Estimates, from a fitted model

# ML-estimated atomic volume [Å³]; ML-estimated thermal conductivity [W/m·K]; ML-estimated highest phonon frequency [THz]; ML-estimated tensile modulus [GPa]
CaMg2B, 21.6, 36, 15.2, 70
KCaCS3F, 22.1, 1.5, 35.2, 35.2
CoHS2, 14.11, 6.0, 44.2, 90
F-43m MnSnPd, 19.82, 20, 5.83, 73
ordered Rb0.5Na1.5Te, 34.3, 1.5, 4.79, 24.3
Pbca CaZnAs2SO9, 13.06, 1.6, 33.2, 75
Pb0.8Sr0.2Zr0.475Ti0.525O3, 13.39, 1.5, 23.4, 123
LuNa2BrO2, 16.90, 2.4, 14.4, 83
Ba8Re2Se3O24, 15.61, 1.4, 28.1, 69
KFeBO3, 13.34, 2.7, 37.6, 72
LiNbB2O6, 9.74, 5.7, 38.0, 142
Fe3Te4, 21.4, 3.4, 7.15, 47.3
Na2MnCs4(NO5)2, 17.51, 0.9, 37.1, 33.2
Ru7Si3, 13.11, 11, 12.3, 284
P3112 Li2PHO4, 10.07, 2.2, 66.6, 67
CoMo6Cl14, 23.8, 1.4, 12.6, 26.1
GaO3, 10.79, 6.2, 29.0, 150
La3ONS1.75Te0.25, 22.5, 1.9, 16.6, 93
MnSi4IS4, 24.1, 1.9, 17.4, 44.5
Tl6Se0.03Te0.97O6, 19.20, 0.74, 16.3, 34.6
Pnna GeAsTe, 27.4, 2.2, 8.64, 47.1
NbCuS3, 19.84, 1.8, 13.0, 59
Nd2Co3Si3O12, 11.79, 2.4, 29.7, 145
Sr1.2Ca0.8Ge, 31.4, 1.1, 5.65, 51
SrMnSi, 23.6, 4.5, 9.31, 79
Pt13Au41, 16.33, 160, 4.69, 96
BiH8C7BrO3, 11.99, 1.4, 104, 19.3
Sb5P3HBrClO, 25.1, 1.1, 35.2, 30.0
Sn6HgAs2H10S4Br2, 19.63, 0.8, 57.2, 25.8
KV4O11, 13.23, 2.2, 31.4, 76
TeH8C5SYCl3, 15.00, 1.4, 94.7, 15.4
P63/mmc CeGe3Ru, 19.25, 12, 8.46, 125